Machine-learning estimates, not calculations

The germanium–beryllium complex (Ge$_\text{Si}$–Be$_\text{i}$) in α-quartz SiO$_{2}$ (P3$_{2}$21) was studied in ML-predicted HSE, where its binding energy E$_{b}$ (Ge$_\text{Si}^{0}$ + Be$_\text{i}^{+2}$ ⇌ (Ge$_\text{Si}$–Be$_\text{i}$)$^{+2}$, energy cost of separating the pair) equals 0.1 eV.
Within ML-estimated HSE, Fe on Hf's site next to Sn on Hf's site in monoclinic HfO2 (P21/c) is found to have a binding energy E$_{b}$ (Fe$_\text{Hf}^{+1}$ + Sn$_\text{Hf}^{+1}$ ⇌ (Fe$_\text{Hf}$–Sn$_\text{Hf}$)$^{+2}$, energy cost of separating the pair) of -0.08 eV.
Within surrogate HSE, the carbon–lanthanum complex (C$_\text{N}$–La$_\text{B}$) in h-BN is found to have a binding energy E$_{b}$ (C$_\text{N}^{0}$ + La$_\text{B}^{+1}$ ⇌ (C$_\text{N}$–La$_\text{B}$)$^{+1}$, energy cost of separating the pair) of 2.05 eV.
Within ML-estimated HSE, the hafnium–carbon complex (Hf$_\text{Al}$–C$_\text{i}$) in alpha-Al$_{2}$O$_{3}$ (R-3c) (remark: shallow levels aren't counted) is found to have a (+2/+3) defect level above the top of the valence band of 1.95 eV.
The cobalt–fluorine complex (Co$_\text{i}$–F$_\text{i}$) in diamond (C) was studied in ML-estimated HSE, where its binding energy E$_{b}$ (Co$_\text{i}^{+1}$ + F$_\text{i}^{-1}$ ⇌ (Co$_\text{i}$–F$_\text{i}$)$^{0}$, energy cost of separating the pair) equals 1.61 eV.
Within ML-estimated r²SCAN, Fe migration by the vacancy mechanism in SiC (P63mc) (4H, on C's site, paired with a vacancy of C, charge +2) is found to have a migration barrier of 4.5 eV.
Manganese diffusing interstitially in ordered zincblende SiGe (charge state +3) was studied in ML-predicted HSE, where its migration barrier equals 0.91 eV.
Within ML-estimated HSE, the magnesium–rhenium complex (Mg$_\text{Al}$–Re$_\text{Al}$) in wurtzite AlN (remark: shallow levels aren't counted) is found to have a (-2/-1) defect level above the top of the valence band of 5.12 eV.
Within estimated HSE, the phosphorus–lithium complex (P$_\text{Mo}$–Li$_\text{i}$) in 2H-MoS$_{2}$ is found to have a binding energy E$_{b}$ (neutral pair from neutral constituents, energy cost of separating the pair) of 1.85 eV.
The hafnium–chromium complex (Hf$_\text{In}$–Cr$_\text{i}$) in bixbyite In$_{2}$O$_{3}$ was studied in estimated HSE (remark: shallow levels aren't counted), where its (+3/+4) defect level above the top of the valence band equals 0.96 eV.
Migration of the Ta$_\text{Cd}$–Vac$_\text{Cd}$ pair in zincblende CdTe (charge state 0) was studied in ML-r²SCAN, where its migration barrier equals 1.45 eV.
The nitrogen–chromium complex (N$_\text{Si}$–Cr$_\text{i}$) in diamond cubic Si (Fd-3m) was studied in estimated HSE (remark: shallow levels aren't counted), where its (0/+1) defect level above the top of the valence band equals 0.23 eV.